Formula & Space group & Theory & Hydrostatic bulk modulus [GPa] \\
\hline
SrSm6Zn13Pd8 & P2/m & ML-r²SCAN & 88 \\
Cu2Ni3ZnSi4 & P-4m2 & ML-r²SCAN & 164 \\
Zn$_3$Si$_6$Au & Pmmm & ML-r2SCAN+rVV10 & 86 \\
RhAl$_2$Si & P6$_3$/mmc & ML-r²SCAN & 147 \\
BaSr$_3$Ga$_6$Hg$_8$Pd$_2$ & P$\bar{6}$2m & ML-r²SCAN & 51 \\
Ta$_4$ZnCdO$_2$ & P$\bar{6}$m2 & ML-r²SCAN & 189 \\
MnNi9Ga2 & P4/mmm & ML-r²SCAN & 197 \\
ordered Ta$_{0.5}$Nb$_{1.5}$Al & P4/mmm & ML-r²SCAN & 163 \\